A fitted model's guesses for materials that may not exist:

At the ML-DFT-r2SCAN level, a (001) slab of Mg3Be5ZnS9 (space group Cm, no. 8) shows an ionization potential of 6.47 eV.
According to ML-DFT-r2SCAN, a (0001) slab of Mg2Sb2Te5 (space group P-3m1, no. 164) has an ionization potential of 5.15 eV.
According to ML-DFT-r2SCAN, the (001) surface of InCl3 (space group C2/m) has an ionization potential of 8.48 eV.
According to ML-DFT-r2SCAN, a (10-1) slab of NaTa3O8 (space group P21/m, no. 11) has an ionization potential of 7.32 eV.
At the ML-DFT-r2SCAN level, a (010) slab of HfSnO4 (space group Pc, no. 7) shows an ionization potential of 7.37 eV.
At the ML-r²SCAN+rVV10 level, the (001) surface of Sr6Ge6N11F3 (space group P-1) shows an ionization potential of 3.92 eV.
At the ML-r²SCAN+rVV10 level, a (110) slab of Al2SbAsTe2 (space group P21/c, no. 14) shows an ionization potential of 5.19 eV.
According to ML-DFT-r2SCAN, a (011) slab of LiLuO2 (space group P21/c, no. 14) has an ionization potential of 4.98 eV.
According to ML-DFT-r2SCAN, a (110) slab of Fr2P2S6 (space group Immm, no. 71) has an ionization potential of 5.23 eV.
At the ML-r²SCAN+U level, a (013) slab of Na2Mn3O7 (space group P-1, no. 2) shows an ionization potential of 4.99 eV.
At the ML-DFT-r2SCAN level, a (001) slab of Fe4CoTe4MoSe2 (space group P21, no. 4) shows an ionization potential of 4.90 eV.
At the ML-DFT-r2SCAN level, a (001) slab of NaGa(SeO4)2 (space group C2/m, no. 12) shows an ionization potential of 6.62 eV.
At the ML-r²SCAN+rVV10 level, a (0001) slab of ordered GaSe0.5S0.5 (space group R3m, no. 160) shows an ionization potential of 5.93 eV.
At the ML-r²SCAN+rVV10 level, the (201) surface of Cs2Ca3Cl8 (space group C2/m) shows an ionization potential of 6.92 eV.
According to ML-DFT-r2SCAN, a (011) slab of Rb4CaV4P6O24 (space group P-1, no. 2) has an ionization potential of 3.54 eV.
According to ML-DFT-r2SCAN, the (0001) surface of MgThSi3O9 (space group R-3) has an ionization potential of 5.43 eV.